About these data: all values are estimated by a machine-learned model of the named method and are neither calculated nor measured. Some random noise has been added.

For an extra Au atom between lattice sites as a nearest neighbour of Na on the Si sublattice in silicon, the pair dissociation energy (energy needed to split the neutral pair into isolated neutral defects) at the ML-HSE06 level of theory is about 3.34 eV.
Property: vacancy-dopant cluster binding energy (amount by which the neutral cluster lies below all its isolated neutral parts); system: the dopant-decorated vacancy Bi2As2V in Ge (Fd-3m); ML-HSE06 value: about 6.5 eV.
As for an interface between Ti (hcp) and Ge(110) containing B on a host lattice site (remark: an idealized interface), the best-site segregation energy with ML-r2SCAN comes out at -1.0 eV.
Density functional theory with ML-r2SCAN puts the minimum segregation energy (interface minus semiconductor interior, at the most favourable site) for one Ag atom in an interstitial position at the Au/Ge(110) interface (remark: an idealized interface) at about -1.8 eV.
Checked the ML-HSE06 pair binding energy (energy of the isolated neutral defects minus that of the neutral pair) for substitutional Ca on the Si site in the first coordination shell of an extra Ni atom between lattice sites in silicon and got about 2.2 eV.
The ML-HSE06 result for the association energy (energy released on pairing, with all species neutral) of a pair of adjacent defects in rutile GeO2 comprising an interstitial Ag atom and As substituting for O is about 2.98 eV.
Using ML-HSE06, we find that the pair dissociation energy (energy needed to split the neutral pair into isolated neutral defects) for a complex of an interstitial Zr atom and one Br atom in place of a host O atom at nearest-neighbour separation in Al2O3 (R-3c) is about -1.18 eV.
Within the ML-HSE06 approximation, the defect-defect binding energy for a vacancy left by a missing Ti atom and Ta occupying one Ti site on neighbouring sites in SrTiO3 (I4/mcm) (remark: all defects neutral) takes the value 3.0 eV.
Evaluating the segregation energy per atom (most stable interface position minus a position inside the semiconductor) for one N atom in an interstitial position at the interface that Si(001) forms with TaNi3 (remark: an idealized interface) with ML-r2SCAN gives -1.92 eV.
At the ML-HSE06 level, the complex binding energy (sum of the two neutral formation energies minus that of the neutral pair) for the Mo interstitial and interstitial Zr on neighbouring sites in Si is about 0.9 eV.
For the binding energy (separated minus paired, all defects neutral) of the nearest-neighbour configuration of C substituting for La and a single Se atom replacing O in rhombohedral LaAlO3, ML-HSE06 yields about 1.66 eV.
Within ML-HSE06, the neutral-pair binding energy for the 1NN complex of a single Ge vacancy with a single F atom replacing O in quartz-type GeO2 comes to 5.8 eV.
